Learned estimates of DFT results for real and hypothetical materials (not calculations).

Crystal; Functional; Remark; n-SBH [eV]
cubic AlP(110) with a fluorite-type NiSi2(111) overlayer; ML-r2SCAN+rVV10 with HSE06 band edges; this method failed a lab check; 0.72
perovskite YScO3(100) with a ZrSi2-type HfGe2(010) overlayer; ML-r2SCAN+rVV10 with HSE06 band edges; this method failed a lab check; 2.05
tetragonal BiOF(001) with a cubic LaRu2(100) overlayer; ML-r2SCAN+rVV10 with HSE06 band edges; this method failed a lab check; 0.68
tetragonal Sr2TiO4(001) with a monoclinic MoO2(10-1) overlayer, lattice match 2; ML-r2SCAN+rVV10 with HSE06 band edges; this method failed a lab check; 2.86